Estimated by a model fitted to DFT

formula & theory & remark & W$_{sep}$ [J m⁻²] \\
\hline
cubic YNiBi(110) with a tetragonal niobium phosphide (001) overlayer & estimated r²SCAN+rVV10 & this method failed a lab check: work of separation & 2.85 \\
tetragonal AlInAs$_{2}$(100) [zincblende (110)] with an α-Pt$_{2}$Si(101) overlayer & estimated r²SCAN+rVV10 & this method failed a lab check: work of separation & 1.49 \\